crystal & space group & case & theory & remark & result \\
\hline
a-B$_{56}$N$_{34}$C$_{10}$ (3.087 g/cc) & - & - & ML-r²SCAN+rVV10 & a learned potential made the glass & formation energy -0.5 eV/atom \\
cubic TiN(100)/orthorhombic CaZrO$_3$(010) stack & - & - & ML-r²SCAN+rVV10 with HSE06 band edges & this method failed a lab check & electron barrier 1.2 eV \\
Ge5Te3 & Cmcm & (010) surface & ML-r²SCAN+rVV10 & - & work function 4.5 eV \\
TiMn2Ni3O11 & Pm & - & ML-r²SCAN+U and HSE06 & - & electronic permittivity 7.4 \\
V$_2$Te$_3$As$_4$O$_{24}$ & No. 148 & - & ML-HSE06 & - & estimated band gap 3.2 eV \\
interface between a-Si$_{0.7}$Y$_{0.3}$O$_{1.35}$Sn$_{0.34}$ and GaN & - & - & ML-r²SCAN with hybrid band edges & a learned potential made the glass; this method failed a lab check & electron barrier 1.9 eV \\
Sb(0001)/single-layer MoSi$_2$N$_4$ & - & - & ML-r²SCAN+rVV10 with HSE06 band edges & this method failed a lab check & electron barrier 0.6 eV \\
InBN$_2$(110) slab & No. 122 & from the bulk band edges & ML-HSE06 & - & ionization potential 5.8 eV \\
InYLa$_2$O & No. 123 & - & ML-r2SCAN & - & plasma frequency 3.6 eV \\
TiN(001) on YF3(111) (β-YF3 structure) & - & - & ML-r²SCAN+rVV10 & this method failed a lab check & work of separation 0.9 J/m² \\
VNaN$_2$ & No. 146 & - & ML-HSE06 & - & estimated band gap 2.0 eV \\
interface between YGa$_2$ and CdSe(0001) & - & - & ML-r2SCAN & - & interface energy -0.7 J/m² \\
Tb5YN4 & Cm & (010) surface & ML-r2SCAN & - & work function 2.6 eV \\
In(101)/single-layer PtTe$_2$ & - & - & ML-r²SCAN+rVV10 with HSE06 band edges & this method failed a lab check & electron barrier 0.6 eV \\
Mg$_3$Ba$_4$O$_6$Se & No. 229 & - & ML-r2SCAN & - & shear modulus 45 GPa \\
YbCaBr$_4$ & No. 65 & - & ML-HSE06 & - & estimated band gap 3.2 eV \\